These calculated values have been blurred a little, so none is exact.

For the conduction band offset E_c(second layer) − E_c(first layer) of the CdS1−xSex (x = 0.125)–Hg0.6875Zn0.3125S0.6875Te0.3125 heterointerface (substrate: InP(001)), approximate HSE06 + spin-orbit coupling yields -0.16 eV.
The approximate HSE06 + spin-orbit coupling value of the conduction band offset E_c(second layer) − E_c(first layer) for the InxGa1−xN (x = 0.125)–AlxGa1−xN (x = 0.5) heterointerface (substrate: GaN(0001)) is about 0.97 eV.
In the case of InAs/AlAs0.125Sb0.875 on GaSb(001), the conduction band offset E_c(second layer) − E_c(first layer) from approximate HSE06 + spin-orbit coupling is about 1.5 eV.
At the approximate HSE06 + spin-orbit coupling level, the conduction band offset E_c(second layer) − E_c(first layer) for the GaP1−xSbx (x = 0.0625)–GaAs heterointerface (substrate: GaAs(001)) is about 0.03 eV.
With the approximate dielectric-dependent hybrid + spin-orbit coupling functional, the conduction band offset E_c(second layer) − E_c(first layer) for the β-AlGaO3–β-(AlxGa1−x)2O3 (x = 0.625) heterointerface (substrate: β-Ga2O3(010)) works out to 0.04 eV.
Approximate HSE06 + spin-orbit coupling puts the conduction band offset E_c(second layer) − E_c(first layer) for the AlxGa1−xAs (x = 0.625)–AlAs1−xPx (x = 0.625) heterointerface (substrate: AlAs0.6875P0.3125(001)) at -0.49 eV.
For the InxGa1−xAs (x = 0.875)–In0.125Al0.5625Ga0.3125Sb heterointerface (substrate: AlSb(001)), the conduction band offset E_c(second layer) − E_c(first layer) at the approximate HSE06 + spin-orbit coupling level of theory is about 1.3 eV.
